These calculated values have been blurred a little, so none is exact

approximate HSE06 predicts that a complex of Y substituting for Zr and N occupying one O site at nearest-neighbour separation in monoclinic ZrO2 in P21/c has a transition level below conduction band (+1/-2) of 3.36 eV.